Estimated by a model fitted to DFT

Task: estimate the ML-estimated r²SCAN+rVV10 result for I4/mmm Pa(110) on P-6m2 NbN(10-11).
Answer: work per unit area to separate the interface into two free surfaces 4.04 J m⁻²